These calculated values have been blurred a little, so none is exact.

Modelling orthorhombic ZnSb (100) deposited on tetragonal Ga2AsP (001) [zincblende (100)] with approximate r2SCAN+rVV10 with HSE06 band edges, one finds that the band offset VBM(film) − VBM(substrate) is 1.21 eV.
Here the band offset VBM(film) − VBM(substrate) for sulvanite-type Cu3TaTe4 (100) deposited on rock-salt KH (100) is given by approximate r2SCAN+rVV10 with HSE06 band edges as 0.54 eV.
Density functional theory with approximate r2SCAN+rVV10 with HSE06 band edges puts the band offset VBM(film) − VBM(substrate) for tetragonal HgCdTe2 (100) [zincblende (110)] deposited on orthorhombic GeSe (100) at about -0.4 eV.
The predicted band offset VBM(film) − VBM(substrate) for tetragonal Zr3GeO8 (001) deposited on monoclinic BiVO4 (010), using approximate r2SCAN+rVV10 with HSE06 band edges, is -0.9 eV.
Within approximate r2SCAN+rVV10 with HSE06 band edges, the band offset VBM(film) − VBM(substrate) for cubic Na2S (110) deposited on orthorhombic BaBr2 (100) comes to 1.4 eV.
Modelling Pa-3 RuTe2(100) on P63/mmc MnTe(10-10) with approximate r2SCAN+rVV10 with HSE06 band edges, one finds that the band offset VBM(film) − VBM(substrate) is -0.5 eV.
The approximate r2SCAN+rVV10 with HSE06 band edges number for the band offset VBM(film) − VBM(substrate) of orthorhombic In4Te3 (010) deposited on cubic FeSi (110) is 0.48 eV.
